Machine-learning estimates, not calculations

## cubic LaPb3(110) deposited on FeB-type zirconium monogermanide (001)
ML-predicted r²SCAN+rVV10 results
work of separation (WoS): 1.57 J/m^2

## hexagonal Ta4AlC3(0001) deposited on titanium disilicide (010) (Cmcm)
ML-predicted r²SCAN+rVV10 results
work of separation (WoS): 4.39 J/m^2

## Pm-3m HfIr3(111) on Pa-3 PdSb2(100)
ML-predicted r²SCAN+rVV10 results
work of separation (WoS): 2.54 J/m^2

## hexagonal titanium(10-10) deposited on orthorhombic silicon diselenide (100)
ML-predicted r²SCAN+rVV10 results
remark: this method failed a lab check: work of separation
work of separation (WoS): 2.49 J/m^2

## tetragonal CoPt(100) deposited on fcc platinum(100)
ML-predicted r²SCAN+rVV10 results
work of separation (WoS): 4.81 J/m^2

## CaCu5-type YCo5(0001) deposited on palmierite-type strontium orthovanadate (0001)
ML-predicted r²SCAN+rVV10 results
remark: this method failed a lab check: work of separation
work of separation (WoS): 0.9 J/m^2

## L12 NbRh3(100) deposited on rhombohedral strontium cyanamide (11-20)
ML-predicted r²SCAN+rVV10 results
remark: this method failed a lab check: work of separation
work of separation (WoS): 1.17 J/m^2

## magnesium(0001) on top of Sn-ended titanium tin carbide (0001)
ML-predicted r²SCAN+rVV10 results
remark: this method has passed no lab check, and failed one on pairs that react
interfacial cleavage energy: 1.6 J/m^2

## cubic LaZn(110) deposited on C-type dysprosium oxide (110)
ML-predicted r²SCAN+rVV10 results
remark: this method failed a lab check: work of separation
work of separation (WoS): 1.93 J/m^2

## rock-salt PaAs(100) deposited on tetragonal barium tungstate (001)
ML-predicted r²SCAN+rVV10 results
remark: this method failed a lab check: work of separation
work of separation (WoS): 1.5 J/m^2

## cobalt(0001) on top of S-ended Ti2SC(0001)
ML-predicted r²SCAN+rVV10 results
remark: this method has passed no lab check, and failed one on pairs that react
interfacial cleavage energy: 2.09 J/m^2

## cubic scandium monoselenide (100) deposited on orthorhombic Ir2Si(001)
ML-predicted r²SCAN+rVV10 results
work of separation (WoS): 2.86 J/m^2

## P63/mmc NiSb(10-10) on P63/mmc NbSe2(0001)
ML-predicted r²SCAN+rVV10 results
work of separation (WoS): 0.52 J/m^2

## P42/nmc Zn3P2(001) on Pmc21 InGaN2(100) [wurtzite (11-20)]
ML-predicted r²SCAN+rVV10 results
work of separation (WoS): 1.44 J/m^2

## hcp thallium(0001) deposited on B2 HoRh(111)
ML-predicted r²SCAN+rVV10 results
work of separation (WoS): 2.09 J/m^2

## rhombohedral RbNdS2(10-14) deposited on chalcopyrite silver aluminum telluride (110)
ML-predicted r²SCAN+rVV10 results
work of separation (WoS): 0.47 J/m^2

## I4/m Hf5Te4(110) on Fm-3m Rh(111)
ML-predicted r²SCAN+rVV10 results
work of separation (WoS): 2.74 J/m^2

## rock-salt terbium arsenide (100) deposited on orthorhombic strontium hafnate (101)
ML-predicted r²SCAN+rVV10 results
remark: this method failed a lab check: work of separation
work of separation (WoS): 1.66 J/m^2

## cubic LaRh2(110) deposited on NaCl-type holmium monosulfide (100)
ML-predicted r²SCAN+rVV10 results
work of separation (WoS): 2.23 J/m^2

## tetragonal Zr3Si(100) deposited on CsCl-type TbZn(100)
ML-predicted r²SCAN+rVV10 results
work of separation (WoS): 2.98 J/m^2

## AlB2-type ThNi2(10-11) deposited on hexagonal NbAu2(10-10)
ML-predicted r²SCAN+rVV10 results
work of separation (WoS): 3.78 J/m^2

## B2 PrMg(110) deposited on orthorhombic La2TiO5(001)
ML-predicted r²SCAN+rVV10 results
remark: this method failed a lab check: work of separation
work of separation (WoS): 1.87 J/m^2

## hexagonal rhenium(10-10) deposited on rhombohedral NaInSe2(10-11)
ML-predicted r²SCAN+rVV10 results
remark: this method failed a lab check: work of separation
work of separation (WoS): 1.97 J/m^2

## orthorhombic AlGaN2(010) [wurtzite (10-10)] deposited on orthorhombic distrontium germanide (100)
ML-predicted r²SCAN+rVV10 results
work of separation (WoS): 1.54 J/m^2